| Compound | Space group | System | Method | Remark | Result |
|---|---|---|---|---|---|
| Ba3GeAs4(1 0 0) surface | Pnma | - | ML-r2SCAN+rVV10 | - | surface energy per unit area 0.60 J/m² |
| a-Zr0.8Ga0.2O1.9/MoSe2 monolayer insulator-semiconductor interface | - | - | ML-r2SCAN with hybrid band edges | a learned potential made the glass; this method failed a lab check | electron injection barrier 1.41 eV |
| amorphous Sb40Si17S35Se8 | - | - | ML-r2SCAN+D3 | a learned potential made the glass | estimated bandgap without tail states 1.52 eV |
| V9W5Se24 | C2 | - | ML-optB86b-vdW | - | estimated energy band gap 0.00 eV |
| TiN (110)/phosphorene monolayer contact | - | - | ML-r2SCAN+rVV10 with HSE06 band edges | this method failed a lab check | electron Schottky barrier 0.42 eV |
| TiNbC2 | P4/mmm | neutral C vacancy, C-rich | ML-DFT (r2SCAN) | - | formation energy 0.30 eV |
| β-(InxGa1−x)2O3 (x = 0.25)/β-(InxGa1−x)2O3 (x = 0.125) on β-Ga2O3(−201) | - | - | an ML model of a dielectric-dependent hybrid + SOC | this method failed a lab check | Ec(second layer) - Ec(first layer) 0.12 eV |
| Ba2YbAg5S6 | C2/m | Ag-on-Yb antisite defect (AgYb), at the allowed chemical potentials that minimize its formation energy | ML-r2SCAN+rVV10 with HSE06 band edges | further charges may be stable | defect formation energy E^f for a mid-gap Fermi level 0.54 eV |
| TiN (001) on top of orthorhombic perovskite-type YAlO3 (010) | - | - | ML-r2SCAN+rVV10 with HSE06 band edges | - | electron Schottky barrier 3.10 eV |
| Hg0.1875Cd0.8125S/Zn0.625Cd0.375Se on InP(001) | - | - | ML-HSE06 + SOC | this method failed a lab check | Ev(first layer) - Ev(second layer) -0.45 eV |
| LaSb2N3 | Cmc2_1 | - | ML-DFT (r2SCAN) | without LO-TO splitting | highest-frequency Γ mode without LO–TO splitting 722 cm^-1 |
| Na (110) on top of δ-MoN-type MoN (10−10) | - | - | ML-r2SCAN+rVV10 | this method failed a lab check | ideal work of separation 1.27 J/m² |
| C13H11NO(0 2 1) surface | P-1 | from the bulk band edges | ML-r2SCAN+rVV10 | - | E_vac − E_VBM 5.39 eV |
| monolayer ZrSe2 on V(110) | - | - | ML-r2SCAN+rVV10 | - | work per unit area to rigidly separate the interface 2.51 J/m² |
| NbW4 | R-3m | (01-18) surface | ML-DFT (r2SCAN) | - | vacuum work function 4.55 eV |
| rhombohedral YOF (0001)/trigonal SrMg2As2 (0001) junction, coincidence cell 2 | - | - | ML-r2SCAN+rVV10 with HSE06 band edges | - | Ev(film) - Ev(substrate) -4.44 eV |
| Cs2BiNbO6 | Fm-3m | - | ML-G0W0 with spin-orbit coupling | - | estimated energy band gap 1.66 eV |
| CsBS3O11 | P21/c | - | ML-hybrid DFT (HSE06) | - | ε_inf 2.25 |
| CsAu5Ga9 | P63/mmc | - | ML-DFT (r2SCAN) | - | estimated energy band gap 0.00 eV |
| Ia-3 Y2O3(110) on I4/mmm Cs2HgO2(101) | - | - | ML-r2SCAN+rVV10 | this method failed a lab check | ideal work of separation 0.77 J/m² |
| W4Cu3B4 | Immm | - | ML-DFT (r2SCAN) | - | estimated energy band gap 0.00 eV |
| Zn2Zr2SbAs3 | C2 | Sb vacancy defect (VSb) | ML-r2SCAN with HSE06 band edges | further charges may be stable | acceptor ionization energy (0/-) 0.58 eV |
| amorphous Nb62La20Ti11Si7 oxide | - | - | ML-r2SCAN with HSE06's shift | a learned potential made the glass; this method failed a lab check | estimated optical band gap Eg from the Tauc plot 4.30 eV |
| CsNa2CrO4 | I-42m | - | ML-r2SCAN+U | without LO-TO splitting | highest-frequency Γ mode without LO–TO splitting 808 cm^-1 |